Surrogate-model predictions for materials that may not exist.

When C6H4CdN6O8Mn2 (C2/c, no. 15) is calculated with ML-r2SCAN+rVV10, the formation energy is -0.7 eV/atom. We ran ML-HSE06 on the (201) surface of BaCs4S3 (P4/mmm, no. 123) (from the bulk band edges) and found that its ionization potential (IP) is 3.5 eV. We ran ML-r2SCAN+rVV10 on non-crystalline Sr19.4Al14.3Si8.4O57.8 (remark: a learned potential made the glass) and found that its formation energy E_f is -3.3 eV/atom. When Ni4Sn (P4/nbm, no. 125) is calculated with ML-r2SCAN, the predicted bandgap is 0.0 eV. When CdAs2 (100)/rhombohedral LaAlO3 (01-12) is calculated with ML-r2SCAN+rVV10 (remark: this method failed a lab check), the W_sep is 1.2 J/m2. We ran ML-r2SCAN with HSE06's shift on amorphous S12Se88 (remark: a learned potential made the glass; this method failed a lab check) and found that its predicted Eg (Tauc) is 1.5 eV. When an amorphous SiO2/HfO2 gate stack with 50% Ac–50% Tc oxide dipole layer is calculated with ML-r2SCAN (remark: a learned potential made the glass; this method failed a lab check; the HfO2 is largely crystalline), the ΔVT is -0.49 V. When Cmcm La3TaO7(100) on Pnma NdGaO3(001) is calculated with ML-r2SCAN+rVV10 with HSE06 band edges (remark: 4f levels left out), the VBM of the film relative to the substrate is 1.3 eV. We ran ML-r2SCAN on amorphous SiO2 covered by MoSc (remark: a learned potential made the glass) and found that its rigid work of separation is 3.2 J/m2. We ran ML-HSE06 on Sr7ZnAl12O24Te2 (R3m) and found that its predicted bandgap is 3.3 eV. We ran ML-r2SCAN on non-crystalline ZrBCO (atomic ratio Zr:B:C:O = 35:36:19:10, density 2.484 g/cm³) (remark: a learned potential made the glass) and found that its static k value is 18. We ran ML-r2SCAN+rVV10 on bilayer ThNBr (remark: this method failed a lab check) and found that its work of separation W_sep is 0.37 J/m2. When the (110) surface of Y2In2SiTcF12 (Fm-3m, no. 225) (from the bulk band edges) is calculated with ML-HSE06, the ionization potential (IP) is 5.8 eV. We ran ML-r2SCAN+D3 on non-crystalline AsSbSe (atomic ratio As:Sb:Se = 33:18:49) (remark: a learned potential made the glass) and found that its energy of formation is 0.0 eV/atom. When the (112) surface of Sr6FeO8 (I4/mmm, no. 139) is calculated with ML-r2SCAN, the E_ads(S) from r2SCAN is -1.0 eV. We ran ML-r2SCAN+rVV10 with HSE06 band edges on SiGe (110)/CaSe (100) and found that its VBM of the film relative to the substrate is 1.5 eV. We ran ML-HSE06 on Ni3V5Te8 (Pm, no. 6) and found that its predicted bandgap is 0.0 eV. When FePt on Si(111) is calculated with ML-r2SCAN with HSE06 band edges (remark: this method failed a lab check), the electron Schottky barrier is 0.6 eV. When SrY2MgGa6O14 (Cm, no. 8) is calculated with ML-r2SCAN, quasi-harmonic to first order, the mean linear thermal expansion coefficient at room temperature from r2SCAN is 7 ppm/K. We ran an ML model of a dielectric-dependent hybrid with spin–orbit coupling on the β-Al0.5In0.25Ga1.25O3–β-Al0.5Ga1.5O3 heterointerface, (010) orientation, at the in-plane lattice constant of β-Al0.25Ga1.75O3 (remark: this method failed a lab check) and found that its VBM of the first layer relative to the second layer is 0.0 eV. We ran ML-r2SCAN on the (100) surface of GdAg4In (F-43m, no. 216) and found that its E_ads(H) from r2SCAN is -0.4 eV. We ran an ML model of a dielectric-dependent hybrid with spin–orbit coupling on Y0.5Bi0.5ScO3/Ca0.5Pb0.5ZrO3 on BiIn0.75Lu0.25O3(001) (remark: this method failed a lab check) and found that its CBM of the second layer relative to the first layer is 0.4 eV. We ran ML-r2SCAN on BaHfSc3Pt4 (P-3) and found that its formation energy is -1.1 eV/atom. When PrCdPSe (P-421c, no. 114) is calculated with ML-r2SCAN and r2SCAN+rVV10, the ion-clamped dielectric constant is 10. When InP0.0625Sb0.9375/In0.25Al0.75Sb on In0.5625Al0.4375Sb(001) is calculated with ML-HSE06 with spin–orbit coupling (remark: this method failed a lab check), the CBM of the second layer relative to the first layer is 0.8 eV. When Li2MgSiS4 (C2, no. 5) is calculated with ML-HSE06, the predicted bandgap is 4.3 eV. When Ba2NF (10-14)/Mg2Sn (110) is calculated with ML-r2SCAN+rVV10 with HSE06 band edges, the VBM of the film relative to the substrate is -1.4 eV. We ran ML-r2SCAN and HSE06 on Na3FeN2 (Ibam) and found that its ion-clamped dielectric constant is 4.7. We ran ML-r2SCAN on non-crystalline Si28.5Sc5.8O65.7 (remark: a learned potential made the glass) and found that its predicted band gap (tail states included) is 4.6 eV. When Nb2Se3 in contact with InP (001) is calculated with ML-r2SCAN, the interfacial energy is 0.7 J/m2. We ran ML-r2SCAN on CsHg2AlTe4 (P3121, no. 152) (300 K) and found that its lattice thermal conductivity without isotope scattering is 0.3 W/(m·K). We ran ML-r2SCAN on the (10-11) surface of Zr5Te2PN (P63/mcm) and found that its workfunction is 3.4 eV.